Estimated by a model fitted to DFT

ML-predicted r2SCAN run on SiC in F-43m, interstitial Nb atoms in the +1 charge state, 3C finished: rate-limiting migration barrier = 1.79 eV
ML-estimated HSE06 run on GaAs in F-43m, migration of interstitial sulfur, zinc-blende, charge -2 finished: migration barrier = 1.04 eV
ML-predicted HSE06 run on InP in F-43m, Cr in interstitial configuration, q = +2, zinc-blende finished: long-range migration barrier = 0.98 eV
ML-estimated r2SCAN run on HfO2 in P21/c, N migration by the interstitial mechanism, monoclinic, charge -1 finished: hopping barrier for long-range diffusion = 1.88 eV
ML-estimated r2SCAN run on ZrO2 in P21/c, Pd migration by the interstitial mechanism, monoclinic, charge +4 finished: migration barrier = 3.28 eV
surrogate r2SCAN run on ZnTe, diffusing Ru interstitials in the +1 charge state, zinc-blende finished: rate-limiting migration barrier = 0.81 eV
ML-predicted HSE06 run on BAs in F-43m, Mo migration by the interstitial mechanism, zinc-blende, charge +2 finished: migration barrier = 2.61 eV
ML-HSE06 run on BN in F-43m, vacancy-mediated K diffusion, zinc-blende, on B's site, paired with a vacancy of B, charge -5 finished: migration barrier = 3.47 eV